amorphous Ta41La31Al23As5 oxide | ML-DFT (r2SCAN) (remark: a learned potential made the glass) | formation energy per atom (ΔEf) -3.22 eV/atom
a-Se80Ga10S10 | ML-r2SCAN+D3 (remark: a learned potential made the glass) | formation energy per atom (ΔEf) -0.06 eV/atom